Please note that all values here are machine-learned estimates of the indicated method's results, not actual calculations or measurements. Some random noise has been added.

ML-predicted r2SCAN+rVV10 | the Ag(111)/Ti$_5$Si$_3$(10$\bar{1}$0) (Mn5Si3 structure) stack with a sheet density of 1.1e15 chlorine atoms per cm² between the layers (remark: this method has passed no lab check, and failed one on pairs that react) | relaxed interfacial work of separation | about 0.8 J/m²
Turning to LaOBr(001) (matlockite structure) covered first with silicon at 12.8 atoms per nm² and then with W(110) (remark: not checked against measurements), the ML-predicted r2SCAN work of separation (relaxed, with the impurity staying on whichever surface gives the lower energy) amounts to 0.0 J/m².
What does ML-predicted r2SCAN give for the work of separation (relaxed separated slabs minus the joined interface, per unit area, with the impurity on its preferred side) of Ni(001) deposited over silicon at 3.8 atoms per nm² on RuO$_2$(110) (rutile structure) (remark: not checked against measurements)? about 1.9 J/m².
For Mo(110) bonded to HfO$_2$(111) (baddeleyite structure) with fluorine at a coverage of 0.14 ML in between (remark: this method failed a lab check: a work of adhesion's change between two substrates), the ML-predicted r2SCAN+rVV10 relaxed adhesion energy (work per area to split the interface, minimized over which surface keeps the impurity) is about 1.7 J/m².
At the ML-predicted r2SCAN+rVV10 level, the impurity-modified work of separation for a film of Au(001) on Hf-terminated SrHfO$_3$(101) (orthorhombic perovskite structure) with 7.5 atoms/nm² of hydrogen at the interface (remark: this method failed a lab check: a work of adhesion's change between two substrates) is about 0.9 J/m².
The entry for Ta(110) in contact with BaO-terminated BaTiO$_3$(001) (cubic perovskite structure) across an interface containing magnesium at a coverage of 1.08 ML (remark: not checked against measurements) records the ML-predicted r2SCAN relaxed separation work (lower of the values for leaving the impurity on the film or on the substrate) as 0.6 J/m².
For the work of adhesion (energy per area to part the interface into relaxed surfaces, leaving the impurity where the energy is lower) for the interface between Au(001) and TiSi(110) (FeB structure) containing 1.3e15 atoms/cm² of chlorine (remark: not checked against measurements), the ML-predicted r2SCAN value is 0.09 J/m².
